Estimated by a model fitted to DFT

With estimated r2SCAN+rVV10, we obtain for Pnma Cr3C(010) on P-3m1 La2O2S(0001) (remark: this method failed a lab check: work of separation) a work of separation W_sep of 2.2 J m⁻². Calculations on Ti3AlC(100) on a TaRu(110) substrate with estimated r2SCAN+rVV10 yield a work of separation W_sep of 4.62 J m⁻². With estimated r2SCAN+rVV10, we obtain for CrB4(100) on a HfIr3(100) substrate a work of separation W_sep of 6.4 J m⁻². With estimated r2SCAN+rVV10, we obtain for Ge(110) on a SmSI(0001) substrate a work of separation W_sep of 0.22 J m⁻². With estimated r2SCAN+rVV10, we obtain for Nb5Se4(100) on a Ge(111) substrate (remark: this method failed a lab check: work of separation) a work of separation W_sep of 0.87 J m⁻². Calculations on Fm-3m Au(100) on C2/m Ni3Sn4(20-1) with estimated r2SCAN+rVV10 yield a work of separation W_sep of 2.21 J m⁻². With estimated r2SCAN+rVV10, we obtain for ZrRu(110) on a Ba3P4(010) substrate (remark: this method failed a lab check: work of separation) a work of separation W_sep of 2.09 J m⁻². With estimated r2SCAN+rVV10, we obtain for P63/mmc Co(0001) on Fm-3m Cs2SnCl6(111) (remark: this method failed a lab check: work of separation) a work of separation W_sep of 0.83 J m⁻². Calculations on P-6m2 ZrTe(10-10) on Im-3m Ir3Ge7(110) with estimated r2SCAN+rVV10 yield a work of separation W_sep of 0.99 J m⁻². With estimated r2SCAN+rVV10, we obtain for P-62m Pd2Si(10-10) on Fd-3m Bi2Ru2O7(111) a work of separation W_sep of 2.33 J m⁻². Calculations on LuPd(110) on a cubic TaN(100) substrate with estimated r2SCAN+rVV10 yield a work of separation W_sep of 2.01 J m⁻². With estimated r2SCAN+rVV10, we obtain for Pd(111) on VSi-ended V3Si(001) (A15 structure) (remark: this method has passed no lab check, and failed one on pairs that react) a work of separation W_sep of 4.95 J m⁻². With estimated r2SCAN+rVV10, we obtain for Fm-3m Pt(110) on P-4m2 InGaAs2(112) [zincblende (110)] (remark: this method failed a lab check: work of separation) a work of separation W_sep of 3.03 J m⁻². With estimated r2SCAN+rVV10, we obtain for P4/mmm TiAl(001) on I41/amd Mo2N(101) a work of separation W_sep of 4.7 J m⁻². Calculations on RuB2(110) on an AlB2-type YSi2(10-11) substrate with estimated r2SCAN+rVV10 yield a work of separation W_sep of 2.44 J m⁻². With estimated r2SCAN+rVV10, we obtain for CoSi2(110) on a MgO(100) substrate (remark: this method failed a lab check: work of separation) a work of separation W_sep of 0.63 J m⁻².